Estimated by a model fitted to DFT

{"formula": "zinc-blende GaAs", "sg": "F-43m", "case": "single N atom replacing As next to interstitial Na", "xc": "surrogate HSE06", "pair binding energy (N_As(0) + Na_i(+1) + 2 e⁻ → N_As–Na_i(-1)) [eV]": 0.13}